Output of a DFT surrogate for known or invented materials (not calculations)

With ML-r²SCAN, we obtain for VOF3 in P212121 a valence-band density-of-states effective mass of 13.1 m_e.